| compound | space group | theory | maximum polar LO phonon wavenumber [1/cm] |
|---|---|---|---|
| Y₂GeTeO₈ | C2 | ML-r2SCAN and HSE06 | 829 |
| CuSi₂P₃ | Cc | ML-r2SCAN | 543 |
| UO₃ | P1̄ | ML-r2SCAN | 901 |
| Rb₆Sr₃Mn₃Zn₅Se₆O₂₆ | Pmmn | ML-r2SCAN+U and HSE06 | 830 |
| MgCdBe₂Se₄ | I4̄2m | ML-r2SCAN and r2SCAN+rVV10 | 502 |
| CaGeSe | Pca21 | ML-r2SCAN | 259 |
| La₃ZnAlS₇ | P6₃ | ML-r2SCAN+rVV10 and r2SCAN | 488 |
| CuSb3(PO4)6 | R3 | ML-r2SCAN | 1261 |
| Ca₂ZnAsN | P2₁/m | ML-r2SCAN+rVV10 and r2SCAN | 684 |
| AgCrZrS₄ | Imma | ML-r2SCAN | 365 |
| Ba8TaNb15O48 | Cm | ML-PBEsol+U | 894 |
| RbScSe₂ | R3̄m | ML-r2SCAN+rVV10 and HSE06 | 287 |
| Cu₃VSe₃S | R3m | ML-r2SCAN | 435 |
| LiGaN | P-3m1 | ML-r2SCAN | 653 |
| RbPrSe2 | R-3m | ML-r2SCAN+rVV10 and r2SCAN | 196 |
| K₁₀Be₄Si₄O₁₇ | P4̄3m | ML-r2SCAN | 1080 |
| Sr₅In₂P₆ | Pbam | ML-r2SCAN | 344 |
| Na₄RuBr₄ | C2/c | ML-r2SCAN+rVV10 and r2SCAN | 263 |
| BiMn₂SbO₆ | Pnma | ML-PBEsol+U | 707 |
| In₆AmO₁₂ | R3̄ | ML-r2SCAN and HSE06 | 668 |
| GaYO₃ | Pnma | ML-r2SCAN | 685 |
| Ba₃YBS₆ | R3̄c | ML-r2SCAN and r2SCAN+rVV10 | 615 |
| Ba2ZnBiN | P21/m | ML-r2SCAN and r2SCAN+rVV10 | 590 |
| Cs2RuCl6 | Fm-3m | ML-r2SCAN+rVV10 and HSE06 | 345 |
| Ca2BeP2 | Cmc21 | ML-r2SCAN+rVV10 and r2SCAN | 573 |
| NbHS₂ | R3m | ML-r2SCAN+rVV10 and r2SCAN | 1472 |
| CoAg₇O₁₂ | P1 | ML-r2SCAN+U and HSE06 | 648 |
| CsNiBr₃ | P6₃/mmc | ML-r2SCAN+rVV10 and r2SCAN | 213 |
| NaNpO₂(CO₃) | Pmn2₁ | ML-r2SCAN and HSE06 | 1621 |
| CuAlCl₂Se₆ | R3 | ML-r2SCAN+rVV10 and r2SCAN | 358 |
| CoMnSi₂O₆ | P1̄ | ML-r2SCAN+U and HSE06 | 1133 |
| ZnMnO₃ | R3̄c | ML-r2SCAN | 733 |